{"compound": "monoclinic CuMoTeO6", "space_group": "C2/c", "method": "ML-PBEsol+U", "electronic permittivity": 6.58}
{"compound": "triclinic KNa7Al8Si8O32", "space_group": "P1", "method": "ML-r2SCANh", "formation energy [eV per atom]": -2.99}
{"compound": "melt-quenched amorphous Te-Ta-As (11 at.% Ta and 9 at.% As, balance Te)", "method": "ML-r2SCAN with HSE06's shift", "remark": "a learned potential made the glass; this method failed a lab check", "estimated Tauc gap [eV]": 0.71}
{"compound": "monoclinic CuV2O6", "space_group": "C2", "method": "ML-HSE06, on the structure from r2SCAN+U", "electronic permittivity": 4.01}
{"compound": "CdZnInSbSe2", "space_group": "Cc", "method": "ML-HSE06 hybrid DFT", "estimated band gap [eV]": 0.98}
{"compound": "amorphous Nb52Ti48 oxide", "method": "ML-r2SCAN+rVV10", "remark": "a learned potential made the glass", "density [g/cm³]": 4.21}
{"compound": "PbHfO3/K0.5Na0.5NbO3 interface, coherently strained to (001)-oriented PbSnO3", "method": "an ML model of a dielectric-dependent hybrid + SOC", "remark": "this method failed a lab check", "electron barrier from the first layer into the second [eV]": -1.16}
{"compound": "monoclinic PdSe2", "system": "Pd/Se site exchange, charge: 0", "method": "ML-r2SCAN meta-GGA", "energy to exchange two nearby atoms [eV]": 2.13}